## RbSc3O5 (Cmcm)
ML-DFT-r2SCAN results
bulk modulus K: 109 GPa

## iridium in aluminum at 500 K
ML-DFT-r2SCAN results
segregation free energy at grain boundaries (ΔF_seg): -0.63 eV